CaAu2O4 in I4_1/a, at a temperature of 300 K / ML-DFT-r2SCAN / median mean free path of heat-carrying phonons 69 nm
ZnIn2S2Se2 in C2, at a temperature of 300 K / ML-r2SCAN+rVV10 / median mean free path of heat-carrying phonons 87 nm
CsNa2P3O9 in P-1, at a temperature of 300 K / ML-DFT-r2SCAN / median mean free path of heat-carrying phonons 7.9 nm
AuCOCl in Cmcm, at 300 K / ML-DFT-r2SCAN / median mean free path of heat-carrying phonons 7.1 nm
NaTl3Cu4Te2S12 in C2/m, at 300 K / ML-DFT-r2SCAN / median mean free path of heat-carrying phonons 4.0 nm
Ba7Si(NdO3)6 in R-3, at a temperature of 300 K / ML-DFT-r2SCAN / median mean free path of heat-carrying phonons 9.5 nm
Sr7H12F2 in P-6, at a temperature of 300 K / ML-DFT-r2SCAN / median mean free path of heat-carrying phonons 40 nm
Cs4Ti3SiB4O16 in I-42m, at 300 K / ML-DFT-r2SCAN / median mean free path of heat-carrying phonons 4.4 nm
SnSc2O4 in I4_1/amd, at a temperature of 300 K / ML-r2SCAN+U / median mean free path of heat-carrying phonons 19.8 nm
LiNdTiO4 in P4/nmm, at a temperature of 300 K / ML-DFT-r2SCAN / median mean free path of heat-carrying phonons 18.5 nm
BaSc2PdS5 in I4/mcm, at a temperature of 300 K / ML-DFT-r2SCAN / median mean free path of heat-carrying phonons 8.0 nm
AlCr3Cu18SeO26 in Cm, at 300 K / ML-r2SCAN+U / median mean free path of heat-carrying phonons 54 nm
Pb4Lu2O7 in P2_1, at a temperature of 300 K / ML-DFT-r2SCAN / median mean free path of heat-carrying phonons 29.8 nm
RbLa3Sb4O12 in P-1, at a temperature of 300 K / ML-DFT-r2SCAN / median mean free path of heat-carrying phonons 16.7 nm
BaLi2MgSn4S8 in P1, at a temperature of 300 K / ML-DFT-r2SCAN / median mean free path of heat-carrying phonons 14.0 nm
BaCaGeSe4 in P2_1/m, at a temperature of 300 K / ML-DFT-r2SCAN / median mean free path of heat-carrying phonons 5.3 nm
Cs2RbCrF6 in Fm-3m, at a temperature of 300 K / ML-r2SCAN+U / median mean free path of heat-carrying phonons 9.6 nm
Rb3Ba2Ac3Cr6B8O38 in P-3m1, at a temperature of 300 K / ML-DFT-r2SCAN / median mean free path of heat-carrying phonons 8.6 nm
MgZnIn4Ag4Te10 in P2_1/c, at a temperature of 300 K / ML-DFT-r2SCAN / median mean free path of heat-carrying phonons 45 nm
Ba4Al6O12S in I-43m, at a temperature of 300 K / ML-DFT-r2SCAN / median mean free path of heat-carrying phonons 3.39 nm
Zn2FeO4 in Cmmm, at a temperature of 300 K / ML-r2SCAN+U / median mean free path of heat-carrying phonons 23.2 nm
RhTaO4 in Cmcm, at a temperature of 300 K / ML-DFT-r2SCAN / median mean free path of heat-carrying phonons 104 nm
GdGaMoO6 in P-1, at a temperature of 300 K / ML-DFT-r2SCAN / median mean free path of heat-carrying phonons 22.0 nm
GaIr5Br8 in F-43m, at a temperature of 300 K / ML-DFT-r2SCAN / median mean free path of heat-carrying phonons 23.6 nm
LaSnF7 in P2_1, at a temperature of 300 K / ML-DFT-r2SCAN / median mean free path of heat-carrying phonons 4.5 nm
BaCaTiO5 in P1, at a temperature of 300 K / ML-DFT-r2SCAN / median mean free path of heat-carrying phonons 14.5 nm
BaCaSi4O10 in P4/ncc, at a temperature of 300 K / ML-r2SCAN+U / median mean free path of heat-carrying phonons 3.9 nm
Cs6SrS4 in P6_3mc, at a temperature of 300 K / ML-r2SCAN+rVV10 / median mean free path of heat-carrying phonons 18.8 nm
MgAlH5 in P2_1/c, at a temperature of 300 K / ML-DFT-r2SCAN / median mean free path of heat-carrying phonons 51 nm
Tl2ZrO3 in Pnma, at a temperature of 300 K / ML-DFT-r2SCAN / median mean free path of heat-carrying phonons 5.7 nm
LiY3GeS7 in P63, at 300 K / ML-DFT-r2SCAN / median mean free path of heat-carrying phonons 32.6 nm
CuNiO2 in Cmme, at a temperature of 300 K / ML-DFT-r2SCAN / median mean free path of heat-carrying phonons 87 nm